# Properties predicted by machine learning for known or invented materials

[ML-r²SCAN+D3] amorphous GeSeS (atomic ratio Ge:Se:S = 35:28:37) (remark: a learned potential made the glass): ΔE_form = -0.23 eV/atom
[ML-r²SCAN] amorphous Si68Al22Ti6Y4 oxynitride with 28% N (remark: a learned potential made the glass): ΔE_form = -2.41 eV/atom
[ML-r²SCAN+D3] amorphous SiTeSe (atomic ratio Si:Te:Se = 52:27:21) (remark: a learned potential made the glass): ΔE_form = -0.11 eV/atom
[ML-r²SCAN] amorphous Ge–Sc–La–O (19.5 at.% Ge, 14.1 at.% Sc, 2.5 at.% La and 63.9 at.% O) (remark: a learned potential made the glass): ΔE_form = -2.76 eV/atom
[ML-r²SCAN+D3] amorphous Si2Te3 (remark: a learned potential made the glass): ΔE_form = 0.02 eV/atom
[ML-r²SCAN] amorphous La72Al15Si9Ta4 oxide (remark: a learned potential made the glass): ΔE_form = -3.46 eV/atom
[ML-r²SCAN] amorphous Li–Si–Y–O (34.8 at.% Li, 9.9 at.% Si, 7.3 at.% Y and 48.1 at.% O) (remark: a learned potential made the glass): ΔE_form = -2.84 eV/atom
[ML-r²SCAN+D3] amorphous GaSbSe (atomic ratio Ga:Sb:Se = 11:19:70) (remark: a learned potential made the glass): ΔE_form = -0.21 eV/atom
[ML-r²SCAN+D3] As-S-Ga glass (34 at.% S and 23 at.% Ga, balance As) (remark: a learned potential made the glass): ΔE_form = -0.29 eV/atom
[ML-r²SCAN] amorphous Sc61Sb39 oxynitride with 34% N (remark: a learned potential made the glass): ΔE_form = -2.08 eV/atom
[ML-r²SCAN] amorphous Si–Sc–Ti–O (20.7 at.% Si, 10.2 at.% Sc, 4.2 at.% Ti and 65 at.% O) (remark: a learned potential made the glass): ΔE_form = -3.13 eV/atom
[ML-r²SCAN] amorphous Te46Sr25Mg16La13 oxide (remark: a learned potential made the glass): ΔE_form = -2.28 eV/atom
[ML-r²SCAN+D3] amorphous GaGeTeSe (atomic ratio Ga:Ge:Te:Se = 25:28:20:27) (remark: a learned potential made the glass): ΔE_form = -0.23 eV/atom
[ML-r²SCAN] amorphous Si–Ta–Ti–O (21.6 at.% Si, 6.5 at.% Ta, 4.2 at.% Ti and 67.7 at.% O) (remark: a learned potential made the glass): ΔE_form = -2.94 eV/atom
[ML-r²SCAN] amorphous Ti–Si–Y–O (18.3 at.% Ti, 9.3 at.% Si, 6.9 at.% Y and 65.5 at.% O) (remark: a learned potential made the glass): ΔE_form = -3.12 eV/atom
[ML-r²SCAN+D3] amorphous SiAsS (atomic ratio Si:As:S = 13:10:77) (remark: a learned potential made the glass): ΔE_form = -0.23 eV/atom